Calculated results with some random noise added

1. wurtzite GaN, S_N substitutional defect paired with O at a site normally held by N at nearest-neighbour distance: approximate HSE06 fixed-charge binding energy for O_N(+1) + S_N(+1) → O_N–S_N(+2) -0.49 eV
2. wurtzite AlN, nearest-neighbor pair of a B_Al substitution and B replacing an Al atom: approximate HSE06 energy gain upon B_Al(0) + B_Al(0) → B_Al–B_Al(0) -0.01 eV
3. o-HfO2 (Pca21), substitutional Ta on the Hf sublattice beside N replacing an O atom: approximate HSE06 fixed-charge binding energy (q = +1) 0.39 eV
4. alpha-quartz SiO2 (P3221), nearest-neighbour configuration of a single Ge atom replacing Si and a single Si vacancy: approximate HSE06 (remark: Ge_Si–v_Si(-1) may not be converged; Ge_Si–v_Si can rearrange into a lower defect) reaction energy gain for Ge_Si(0) + v_Si(-1) → Ge_Si–v_Si(-1) 1.61 eV
5. cubic diamond (C), N on the C site next to a Si_C substitution: approximate HSE06 association energy for N_C(-1) + Si_C(0) → N_C–Si_C(-1) 1.37 eV
6. rock-salt MgO, N on O's site next to interstitial H: approximate HSE06 (remark: N_O–H_i(+4) may not be converged) complex binding energy for total charge +4 -0.71 eV
7. 4H-SiC, nearest-neighbor pair of a F_C substitution and substitutional arsenic on the silicon sublattice: approximate HSE06 complex binding energy with E_F at the conduction band's bottom 2.25 eV
8. zinc-blende ZnSe, H at an interstitial site with In on the Zn sublattice as its nearest neighbour: approximate HSE06 binding energy for all-neutral constituents 2.03 eV
9. α-Al2O3, Zn in place of one Al atom beside Y at an Al site: approximate HSE06 reaction energy gain for Y_Al(0) + Zn_Al(+1) → Y_Al–Zn_Al(+1) 0.41 eV
10. diamond cubic Si (Fd-3m), gallium replacing a silicon atom paired with platinum on the silicon site: approximate HSE06 binding energy evaluated at the valence band's top 1.07 eV
11. BN (F-43m), vacant B site and Be substituting for B on neighbouring sites: approximate HSE06 (remark: Be_B–v_B can rearrange into a lower defect) binding energy for all-neutral constituents 0.91 eV
12. zinc-blende GaAs, As on Ga's site next to interstitial H: approximate HSE06 binding energy (positive if they attract) (between neutral defects) 1.63 eV
13. monoclinic ZrO2, nearest-neighbour pair of a single Mg atom replacing Zr and one La atom in place of a host Zr atom: approximate HSE06 (remark: the host may rearrange around La_Zr–Mg_Zr(0)) neutral binding energy 1.11 eV
14. HfZrO4 (Pc), W_Hf-V_Hf pair, an ordered alloy: approximate HSE06 (remark: some electrons of W_Hf–v_Hf(-7) may be the host's own; W_Hf–v_Hf(-7) may not be converged; W_Hf–v_Hf can rearrange into a lower defect; some electrons of W_Hf(-6) may be the host's own; W_Hf(-6) may not be converged; the host may rearrange around W_Hf(-6); v_Hf can rearrange into a lower defect; a level of W_Hf–v_Hf may be missing) binding energy at E_F = the conduction band's bottom -1.21 eV
15. germanium, nearest-neighbour configuration of As occupying one Ge site and a vacancy left by a missing Ge atom: approximate HSE06 binding energy for As_Ge(+1) + v_Ge(-2) → As_Ge–v_Ge(-1) 1.25 eV
16. beta-Ga2O3, complex of an In atom occupying a Ga site and a missing O atom: approximate HSE06 binding energy (positive if they attract) (Fermi level at the conduction band's bottom) 0.14 eV